This document contains no calculations or measurements, only machine-learned estimates of what each named method would give. Some random noise has been added.

We report the ML-estimated HSE06 defect-defect binding energy for silicon containing Pd occupying one Si site and substitutional Ga as nearest neighbours (remark: all defects neutral) as about 0.34 eV.
For the total association energy (energy released when the vacancy and all dopants come together, all species neutral) of the Bi2MgV complex in Si (Fd-3m), ML-estimated HSE06 yields 5.9 eV.
The ML-estimated HSE06 data give the neutral binding energy (referenced to the two isolated neutral defects, positive if pairing is favoured) for the nearest-neighbour pair of a substitutional B atom and an extra Pt atom between lattice sites in silicon as 1.0 eV.
In the case of a complex of Zn at an interstitial site and the Hf interstitial at nearest-neighbour separation in germanium, the binding energy (cost of moving the two defects far apart, all species neutral) from ML-estimated HSE06 is about 1.17 eV.
The ML-estimated HSE06 binding energy (drop in energy from two distant neutral defects to one neutral pair) for the nearest-neighbour configuration of an interstitial Cl atom and an interstitial vanadium atom in Ge is about 0.4 eV.
For a vacancy decorated with two Se and two Sn on adjacent substitutional sites in Si (Fd-3m), the cluster binding energy (isolated neutral vacancy and dopants minus the neutral cluster) expected from ML-estimated HSE06 is about 6.68 eV.
With exchange and correlation described by ML-estimated HSE06, the interstitial trapping energy (energy before capture minus energy after, neutral charge states throughout) for an extra Mn atom between lattice sites held at a vacancy with one B on neighbouring lattice sites in Si is 4.3 eV.
Evaluating the defect-pair binding energy (all species neutral, positive for attraction) for the F interstitial directly beside an interstitial Pd atom in SiGe, ordered as zinc blende (the real alloy is random) with ML-estimated HSE06 gives 0.5 eV.
The ML-estimated HSE06 cluster binding energy (isolated neutral vacancy and dopants minus the neutral cluster) for a vacancy with three Al on neighbouring lattice sites in Ge (Fd-3m) is 1.5 eV.
The short answer is that the ML-estimated HSE06 neutral complex binding energy for one Ni atom in an interstitial position and one Ag atom in an interstitial position in adjacent positions in the germanium lattice is 0.2 eV.
According to ML-estimated HSE06, the pairwise binding energy for the 1NN complex of the Ca_Ge substitutional defect with Hf on the Ge sublattice in SiGe, ordered as zinc blende (the real alloy is random) (remark: all defects neutral) equals 0.8 eV.
Modelling the Li interstitial in the first coordination shell of an interstitial Pt atom in SiGe, ordered as zinc blende (the real alloy is random) with ML-estimated HSE06, one finds that the pair binding energy (neutral charge states, negative if unbound) is 1.2 eV.
[ML-estimated HSE06] The cluster binding energy (isolated neutral vacancy and dopants minus the neutral cluster) for the vacancy-dopant cluster Al2Mg2V in Si (Fd-3m) is about 5.6 eV.
The attachment energy (one extra neutral interstitial joining a neutral cluster, positive if bound) obtained with ML-estimated HSE06 for an interstitial F atom bound to a vacancy with one Al on neighbouring lattice sites in germanium is 2.3 eV.
